| Formula | Symmetry | Theory | Result |
|---|---|---|---|
| CaLi₆Cl₈ | Fm3̄m, no. 225 | ML-r²SCAN+U and HSE06 | optical dielectric constant 2.73 |
| Cr₂P₄O₁₃ | P2₁/c, no. 14 | ML-HSE06, on the structure from r²SCAN | ion-clamped dielectric constant from the HSE06 hybrid functional 2.78 |
| MgCaFr₂F₆ | P4/mbm, no. 127 | ML-r2SCAN | ε∞ (r2SCAN) 2.42 |
| B₂OS₂ | P3̄m1, no. 164 | ML-r²SCAN and r²SCAN+rVV10 | optical dielectric constant 4.39 |
| TaNi₂N₃ | C2/c, no. 15 | ML-HSE06 | optical dielectric constant 9.6 |
| CaSrSb₂S₄F₂ | P2₁, no. 4 | ML-r2SCAN | optical dielectric constant 6.57 |
| Ga₂CaSr₂As₄ | Cmce, no. 64 | ML-HSE06 | optical dielectric constant 9.8 |
| VTa₂Ba₃O₉ | P3̄m1, no. 164 | ML-r²SCAN and HSE06 | optical dielectric constant 5.04 |
| In₆Ra₅Po₁₄ | P6₃cm, no. 185 | ML-HSE06 | optical dielectric constant 9.1 |
| Cr₄V₉MnO₂₄ | P4̄2₁c, no. 114 | ML-HSE06 | optical dielectric constant 5.92 |
| NiCs₃O₃ | P1̄, no. 2 | ML-HSE06 | optical dielectric constant 3.37 |
| AlSrF₅ | C2/c, no. 15 | ML-HSE06, on the structure from r²SCAN+U | optical dielectric constant 1.93 |
| TiKF₄ | Pbcn, no. 60 | ML-HSE06, on the structure from r²SCAN+U | optical dielectric constant 2.09 |
| Al₄ZnAs₄Se | R3m, no. 160 | ML-r2SCAN | ε∞ (r2SCAN) 7.93 |
| BiIn2O3F3 | Pbcm | ML-HSE06 | optical dielectric constant 3.52 |
| LiLuW2O8 | P-1 | ML-HSE06 | optical dielectric constant 3.87 |
| BaCo₂P₂O₈ | C2, no. 5 | ML-r²SCAN+U and HSE06 | optical dielectric constant 2.81 |
| ScTmO₃ | Pnma, no. 62 | ML-HSE06 | optical dielectric constant 4.03 |
| Ga2PtS4 | Pnna | ML-r2SCAN | ε∞ (r2SCAN) 6.47 |
| B₂As₄O₉ | P4̄2₁c, no. 114 | ML-HSE06 | optical dielectric constant 3.06 |
| CdMgP₂S₆ | C2, no. 5 | ML-HSE06 | optical dielectric constant 5.04 |
| CoZr₁₁O₂₄ | Pmm2, no. 25 | ML-r²SCAN+U and HSE06 | optical dielectric constant 5.05 |
| Cr₂MnCuO₆ | P1, no. 1 | ML-r²SCAN+rVV10 and HSE06 | optical dielectric constant 6.70 |
| KEr₂W₂O₁₂As | C2/c, no. 15 | ML-PBE0 | optical dielectric constant 3.38 |
| GaSr₂BaHO₄ | Pnma, no. 62 | ML-r2SCAN | ε∞ (r2SCAN) 3.68 |
| AlInSr₂Se₅ | P3c1, no. 158 | ML-HSE06 | optical dielectric constant 5.91 |
| Sr2TmRuO6 | P21/c | ML-r²SCAN and HSE06 | optical dielectric constant 4.81 |
| Bi₈SbAs₇O₂₄ | P1̄, no. 2 | ML-HSE06 | optical dielectric constant 4.88 |
| InGa₂Te₃ | C2/m, no. 12 | ML-HSE06 | optical dielectric constant 8.2 |
| Ti₂CaSrO₆ | R3m, no. 160 | ML-HSE06, on the structure from r²SCANh | ion-clamped dielectric constant from the HSE06 hybrid functional 4.99 |
| Ca2Sc2Cu2TeSe4S | Cc | ML-HSE06 | optical dielectric constant 7.68 |
| Hf₂KCs₃S₆ | Pmm2, no. 25 | ML-r2SCAN | ε∞ (r2SCAN) 4.28 |